Machine-learning estimates for known or invented materials:

We ran an ML model of the study of a defect (r2SCAN+rVV10, against HSE06's band edges) on interstitial H in NaLiSnTe2 (Pnma) (remark: further charges may be stable) and found that its formation energy of the defect with the Fermi level at mid-gap, under growth conditions that favour it is 1.58 eV.
When glassy Sn15.7Zn12.6In11O60.6 is calculated with ML-r2SCAN+rVV10 (remark: a learned potential made the glass), the elastic modulus (E) is 114 GPa.
We ran ML-r2SCAN on glassy Si24.6Al8.5Mg2.5O64.4 (remark: a learned potential made the glass) and found that its formation energy per atom is -2.95 eV per atom.
We ran ML-r2SCAN with HSE06's shift on amorphous Ta19Se33Te48 (remark: a learned potential made the glass; this method failed a lab check) and found that its predicted E_g (Tauc) is 1.02 eV.
When barium magnesium mercury fluoride (BaMgHg2F10) (Pnna) is calculated with ML-r2SCAN (remark: without LO-TO splitting), the ω_max(Γ) is 540 cm-1.
When ordered ZnSn0.5Si0.5P2 (I-4) is calculated with ML-HSE06, the optical dielectric constant is 9.4.
When the (111) surface plane of FeSn3 intermetallic (Pm-3m) is calculated with ML-RPBE, the E_ads(O) from RPBE is 0.58 eV.
When amorphous Si69Nb27Ta4 oxide is calculated with ML-r2SCAN (remark: a learned potential made the glass), the static dielectric constant is 6.50.
We ran ML-r2SCAN on the (11-20) surface of Sr6CoC3N9 (P3c1) (from the bulk band edges) and found that its valence band maximum below the vacuum level is 2.59 eV.
When a Si0.3125Ge0.6875/Zn0.1875Mg0.8125S heterostructure, pseudomorphic on Si0.03125Ge0.96875(110) is calculated with ML-HSE06 + spin-orbit coupling (remark: this method failed a lab check), the valence band offset E_v(Si0.3125Ge0.6875) − E_v(Zn0.1875Mg0.8125S) is 2.48 eV.
When CsBaYWO6 (F-43m) (temperature: 300) is calculated with ML-r2SCAN, the average lattice thermal conductivity κ_L at room temperature without isotope scattering (Boltzmann transport equation, r2SCAN) is 3.7 W/(m K).
We ran ML-r2SCAN with HSE06 band edges on N at the Ca position (NCa) in calcium zinc oxide (CaZnO2) (Pna2_1) (remark: further charges may be stable) and found that its ε(1+/0) − E_v is 1.73 eV.
We ran ML-r2SCAN on a-Ba0.67Nb0.26Sc0.07O1.42 (remark: a learned potential made the glass) and found that its static dielectric constant is 15.9.
When Eu4OCl6 (P6_3mc) is calculated with ML-r2SCAN+rVV10 (remark: without LO-TO splitting), the ω_max(Γ) is 389 cm-1.
When Ba6N2Te3 (R-3c) is calculated with ML-HSE06, the optical dielectric constant is 5.89.
We ran ML-r2SCAN on Sm2Sc2SnBaO(100) surface (C2/m) and found that its ΔE_CO* (r2SCAN) is -2.48 eV.